* HfInTe4AuF2 (P-3m1): ML-HSE06 estimated E_gap 0.2 eV
* MnNa₂Br₆ (P2₁/c, no. 14): ML-HSE06 estimated E_gap 1.1 eV
* RhBa₂Sb (Amm2, no. 38): ML-HSE06 estimated E_gap 0.0 eV
* Mn₂Cs₃Br₇ (I4/mmm, no. 139): ML-HSE06 estimated E_gap 4.6 eV
* V21Fe2Si7O45 (R3c): ML-HSE06 estimated E_gap 1.5 eV
* Al₃InCdAs₄Se (Cm, no. 8): ML-HSE06 estimated E_gap 2.0 eV
* TiVO4(NO3) (Pbca): ML-HSE06 estimated E_gap 3.6 eV
* EuThF6 (C2221): ML-HSE06 estimated E_gap 3.5 eV
* Al₂SrS₄ (P2₁2₁2₁, no. 19): ML-HSE06 estimated E_gap 4.6 eV
* WHf₃N₆ (Pca2₁, no. 29): ML-HSE06 estimated E_gap 2.1 eV
* NpHo₂K₂Se₆ (C2/m, no. 12): ML-HSE06 (remark: 4f levels left out) estimated E_gap 2.5 eV
* W₆CaLi₂Te₈ (P1, no. 1): ML-HSE06 estimated E_gap 1.4 eV
* LiNa₂KH₄ (Cmcm, no. 63): ML-HSE06 estimated E_gap 4.7 eV
* NbCa₂Li₃N₄ (C2/c, no. 15): ML-GW (G₀W₀@r2SCAN) estimated E_gap 4.1 eV
* NaTl2AsCl6 (R-3): ML-HSE06 estimated E_gap 4.1 eV
* MgTl₃F₆ (P2₁/c, no. 14): ML-HSE06 estimated E_gap 3.2 eV